Surrogate-model predictions

formula, case, method, migration barrier [eV]
ZrO2, "Al(Zr) diffusing via V(Zr) in the -5 charge state, tetragonal", surrogate HSE06, 2.71